At the ML-DFT (r2SCAN) level, Li13Ag3 (space group #221) shows a L* of 97.